| formula | method | unrelaxed work of separation [J/m²] |
|---|---|---|
| single-layer Bi₂Se₃/Co(101̄0) interface | ML-r²SCAN+rVV10 | 3.24 |
| monolayer GaS on ZrSiS | ML-r²SCAN+rVV10 | 0.26 |
| monolayer SnO on TaS2 | ML-r²SCAN+rVV10 | 0.26 |
| single-layer TiS₃/Bi(011̄2) interface | ML-r²SCAN+rVV10 | 0.38 |
| single-layer WSe₂/1T-TaSe₂ interface | ML-r²SCAN+rVV10 | 0.30 |
| monolayer HfS2 on Cu(111) | ML-r²SCAN+rVV10 | 0.96 |
| monolayer PbI2 on PdTe2 | ML-r²SCAN+rVV10 | 0.20 |
| single-layer α-In₂Se₃ (tetrahedral In down)/Pb(100) interface | ML-r²SCAN+rVV10 | 0.28 |
| single-layer MoSSe (Se side down)/Nb₂CS₂ interface | ML-r²SCAN+rVV10 | 0.36 |
| monolayer MoS2 on Re(10-10) | ML-r²SCAN+rVV10 | 1.85 |
| single-layer WSe₂/VS₂ interface | ML-r²SCAN+rVV10 | 0.35 |
| single-layer WSi₂N₄/Sn(100) interface | ML-r²SCAN+rVV10 | 0.33 |